Surrogate-model predictions

3C-silicon carbide, pair made of an Al-on-Si substitution and a Bi-on-C substitution
functional: ML-predicted HSE06
remark: shallow levels aren't counted
double donor level (2+/+) above Ev: 0.22 eV

ferroelectric orthorhombic hafnium oxide, pair made of a La-on-Hf substitution and a Sn-on-Hf substitution
functional: ML-estimated HSE06
remark: shallow levels aren't counted
acceptor level (0/−) above Ev: 0.84 eV

diamond cubic Si (Fd-3m), interstitial Cr next to interstitial N
functional: ML-estimated HSE06
remark: shallow levels aren't counted
donor level (+/0) above Ev: 0.42 eV

wurtzite zinc oxide (P6₃mc), pair made of an Ag-on-Zn substitution and a Mo-on-Zn substitution
functional: ML-estimated HSE06
remark: shallow levels aren't counted
double donor level (2+/+) above Ev: 1.13 eV

cubic scandium oxide (Ia3̄), pair made of an Ag-on-Sc substitution and an As-on-O substitution
functional: ML-HSE06
remark: shallow levels aren't counted
transition level (3+/+) above Ev: 2.1 eV

hexagonal boron nitride, pair made of a W-on-B substitution and a N self-interstitial
functional: ML-estimated HSE06
remark: shallow levels aren't counted
double acceptor level (−/2−) above Ev: 5.01 eV

zinc-blende indium phosphide, pair made of an As-on-In substitution and a Si-on-In substitution
functional: ML-predicted HSE06
remark: shallow levels aren't counted
double donor level (2+/+) above Ev: 0.54 eV

diamond-cubic Ge (Fd-3m), Sb on Ge's site next to interstitial Li
functional: surrogate HSE06
remark: shallow levels aren't counted
transition level (2+/0) above Ev: 0.64 eV